A fitted model's guesses for real and hypothetical materials (not calculations):

amorphous Sn0.46In0.41Mg0.13O1.665
functional: ML-r2SCAN+rVV10
remark: a learned potential made the glass
material density: 6.42 g/cm³

amorphous Fe60B25Hf10Co5
functional: ML-r2SCAN meta-GGA
remark: a learned potential made the glass
material density: 8.60 g/cm³

amorphous In0.51Ge0.16Sb0.33
functional: ML-r2SCAN+rVV10
remark: a learned potential made the glass
material density: 6.46 g/cm³

amorphous B15Si14Se56Te15
functional: ML-r2SCAN+rVV10
remark: a learned potential made the glass
material density: 3.80 g/cm³